Calculated results with some random noise added

approximate HSE06 run on diamond cubic silicon, defect pair of a substitutional B impurity and a substitutional Ga impurity (BSi–GaSi) finished: binding energy Eb (positive if bound) for (B_Si–Ga_Si)⁰ from B_Si⁻¹ + Ga_Si⁻¹ + 2 h⁺ = -0.03 eV